Estimates, from a fitted model

Columns: ML-estimated fundamental band gap [eV]; ML-estimated shear modulus [GPa]; ML-estimated total thermal conductivity [W/(m K)]; ML-estimated modulus of compression [GPa]
K0.6Rb1.4PbO3: 2.23, 19.0, 1.30, 44
ZnAl4As4S: 2.20, 39.4, 11.7, 72
Al1 Cu2 La1 O7 Sr2: 1.83, 69, 3.09, 120
Ba3 Cs2 S4: 3.71, 14.8, 0.86, 28
Ga0.87As1.13Te0.3: 0.93, 34.3, 4.72, 60
Gd4GaSb0.95Bi0.05S9: 2.28, 30.1, 0.79, 66
BaCs0.8Li0.2F3: 9.77, 18.7, 1.03, 41
K2Pt(IO3)6: 2.41, 15.9, 1.08, 30
Fe0.05In0.95Na1.75P5.75Se11: 1.85, 9.8, 1.02, 21
O11 P2 Sr1 Ta2: 4.05, 55, 2.46, 71
monoclinic Ca2Te0.9S0.1O5 (C2/c): 4.46, 55, 1.99, 110
rhombohedral SnSb1.9Bi0.1Te4 (R-3m): 0.33, 18.6, 0.70, 33
Ba0.08Ca0.92Te: 3.56, 25.1, 3.40, 40
As6 Cd4 Na4 Sn3: 0.70, 20.5, 1.26, 41
PbCl1.2Br0.8: 4.07, 10.0, 0.51, 31
Cu1.75Mg0.25O: 2.08, 19.0, 2.61, 110
Y3Li3Zn3SnO11: 4.22, 60, 2.13, 120
O1 S2 Tb2: 2.93, 45.0, 2.43, 100
TlAg2RhS4: 1.28, 16.0, 0.68, 55
Bi1 Cs3 Te3: 1.39, 6.1, 0.448, 11
Sm0.1Gd1.9SeO2: 3.58, 58, 4.29, 110
Fe4V2(Se2O7)3: 2.28, 28.3, 2.38, 49
Cs3 O32 Sb9 Te4: 3.53, 38.9, 2.30, 69
Cs1 Se2 Y1: 3.16, 23.2, 1.79, 39
O12 Si3 Ti2 Yb3: 1.54, 71, 2.93, 150
orthorhombic Lu2 S4 Zn1 (Pnma): 2.96, 31.2, 3.25, 73
RbMoF6: 2.18, 6.9, 1.33, 11
In0.61Ga1.39O3: 3.97, 73, 10.6, 180
Ag1 In3 P2 Te2: 0.73, 20.7, 1.64, 50
Ga1 Ge1 S1: 1.70, 24.1, 11.0, 37
Cu1.72Li0.28CdSnO4: 1.82, 35.2, 3.00, 120
Na1.2Y0.13Nb0.87Cl6: 2.87, 6.8, 0.80, 12